Surrogate-model predictions

estimated r²SCAN+rVV10 predicts that hexagonal AlB2(0001) with a cubic Pb(100) overlayer has a work per unit area to separate the interface into two free surfaces of 1.25 J m-2.